# Surrogate-model predictions for known or invented materials

ML-r²SCAN+rVV10 with HSE06 band edges predicts that the molybdite-type MoO₃(100)/Pd(111) interface has an electron barrier of 0.40 eV. ML-r²SCAN+rVV10 with HSE06 band edges gives the fluorite-type SrF₂(110)/Rh(111) interface an electron barrier of 4.37 eV. ML-r²SCAN+rVV10 with HSE06 band edges predicts that the GeO₂(110) (rutile type)/Os(0001) interface has an electron barrier of 1.15 eV. ML-r²SCAN+rVV10 with HSE06 band edges predicts that Zn(0001) on AlN(11−20) (wurtzite structure) has an electron barrier of 2.65 eV. ML-r²SCAN+rVV10 with HSE06 band edges gives the cubic perovskite-type KMgF₃(110)/Ga(010) interface an electron barrier of 3.31 eV. ML-r²SCAN+rVV10 with HSE06 band edges predicts that the B-type pentoxide-type Ta₂O₅(111)/Mo(110) interface has an electron barrier of 0.82 eV. ML-r²SCAN+rVV10 with HSE06 band edges predicts that the Hf-terminated orthorhombic perovskite-type SrHfO₃(101)/CuAu(101) interface has an electron barrier of 2.90 eV. ML-r²SCAN+rVV10 with HSE06 band edges predicts that the orthorhombic perovskite-type NaTaO₃(120)/CuPd(110) interface has an electron barrier of 0.52 eV. ML-r²SCAN+rVV10 with HSE06 band edges predicts that the rock salt-type MgO(001)/Pt(111) interface has an electron barrier of 4.45 eV. ML-r²SCAN+rVV10 with HSE06 band edges predicts that the Si₃N₄(0001) (β-silicon nitride type)/Co(0001) interface has an electron barrier of 3.81 eV. ML-r²SCAN+rVV10 with HSE06 band edges predicts that NiAl(110) on LiYF4(101) (scheelite structure) has an electron barrier of 3.80 eV. ML-r²SCAN+rVV10 with HSE06 band edges gives the orthorhombic perovskite-type LaInO₃(010)/Ir(111) interface an electron barrier of 2.16 eV. ML-r²SCAN+rVV10 with HSE06 band edges gives the wolframite-type MgWO₄(010)/Mo(110) interface an electron barrier of 0.50 eV. ML-r²SCAN+rVV10 with HSE06 band edges predicts that the Ca-terminated orthorhombic perovskite-type CaSnO₃(010)/TiAl(101) interface has an electron barrier of -0.05 eV. ML-r²SCAN+rVV10 with HSE06 band edges gives Re(0001) on K-ended KMgF3(001) (cubic perovskite structure) an electron barrier of 5.76 eV. ML-r²SCAN+rVV10 with HSE06 band edges predicts that Mo(110) on SrF2(110) (fluorite structure) has an electron barrier of 3.02 eV.